Crystal; Space group; Case; Theory; Electron affinity [eV]
MoZn3Ga4O12 (001); P2_1/m; from the bulk band edges; ML-hybrid DFT (HSE06); 5.02
InZnAsSe (01-18); R3m; from the bulk band edges; ML-hybrid DFT (HSE06); 4.39